Formula  Space group  Case  Method  Remark  Formation energy with Fermi level at valence band top (charge 0) [eV]
Sr3MgSb2O9  P63/mmc  Sb vacancy, in the growth that favours it most  ML-r2SCAN with HSE06 band edges  further charges may be stable  4.85
orthorhombic Al₅As₃S₃  Pmm2, orthorhombic  substitutional magnesium on the aluminum site, Δμ at the growth limit of lowest defect ΔH_f  ML-r2SCAN with HSE06 band edges  further charges may be stable  1.41
In3AsP2  Cc  Se on P's site, in the growth that favours it most  ML-r2SCAN+rVV10 with HSE06 band edges  further charges may be stable  0.36
tetragonal ordered MgSe₀.₂S₀.₈  I4/mmm, tetragonal  substitutional gallium on the sulfur site, Δμ at the growth limit of lowest defect ΔH_f  ML-r2SCAN with HSE06 band edges  further charges may be stable  2.56
orthorhombic barium bismuth tantalate  Cmc2₁, orthorhombic  substitutional gadolinium on the barium site, Δμ at the growth limit of lowest defect ΔH_f  ML-r2SCAN with HSE06 band edges  further charges may be stable  1.17
half-Heusler yttrium platinum antimonide  -  substitutional calcium on the antimony site, Δμ at the growth limit of lowest defect ΔH_f  ML-r2SCAN with HSE06 band edges  further charges may be stable  2.08
orthorhombic BaRbAuSe₃  Cmcm, orthorhombic  substitutional potassium on the rubidium site, Δμ at the growth limit of lowest defect ΔH_f  ML-r2SCAN+rVV10 with HSE06 band edges  further charges may be stable  0.07
monoclinic ordered Sc₀.₁₂₅Ga₀.₈₇₅N  Cm, monoclinic  substitutional zirconium on the scandium site, Δμ at the growth limit of lowest defect ΔH_f  ML-r2SCAN with HSE06 band edges  further charges may be stable  1.53
monoclinic InSiS₃  C2/m, monoclinic  substitutional iodine on the sulfur site, Δμ at the growth limit of lowest defect ΔH_f  ML-r2SCAN+rVV10 with HSE06 band edges  further charges may be stable  1.98
orthorhombic MgZn₂Se₃  Imm2, orthorhombic  selenium monovacancy, Δμ at the growth limit of lowest defect ΔH_f  ML-r2SCAN with HSE06 band edges  further charges may be stable  2.36
SnFeP2  I-42d  Ti on Fe's site, in the growth that favours it most  ML-r2SCAN with HSE06 band edges  further charges may be stable  1.00
Li4TeO5  I4/m  interstitial O, in the growth that favours it most  ML-r2SCAN with HSE06 band edges  further charges may be stable  3.03
ScPSe3S  P-1  H on Se's site, in the growth that favours it most  ML-r2SCAN+rVV10 with HSE06 band edges  further charges may be stable  1.68
cubic Ca₃AsCl₃  Pm3̄m, cubic  substitutional carbon on the arsenic site, Δμ at the growth limit of lowest defect ΔH_f  ML-r2SCAN+rVV10 with HSE06 band edges  further charges may be stable  1.57
triclinic ordered GeSe₀.₇₅S₀.₂₅  P1̄, triclinic  substitutional fluorine on the sulfur site, Δμ at the growth limit of lowest defect ΔH_f  ML-r2SCAN+rVV10 with HSE06 band edges  further charges may be stable  1.71
tetragonal ordered Mg₀.₂Hg₀.₈S  I4̄, tetragonal  mercury self-interstitial, Δμ at the growth limit of lowest defect ΔH_f  ML-r2SCAN+rVV10 with HSE06 band edges  further charges may be stable  1.60